| Crystal | Symmetry | Case | Theory | Remark | Result |
|---|---|---|---|---|---|
| orthorhombic In1 La4 Pt2 | No. 55 | - | ML-r2SCAN | - | Drude plasma frequency 2.26 eV |
| Li4WO5 | P-1 | Cl on O's site | ML-r2SCAN with HSE06 band edges | further charges may be stable | (+/0) donor level above the valence band 3.93 eV |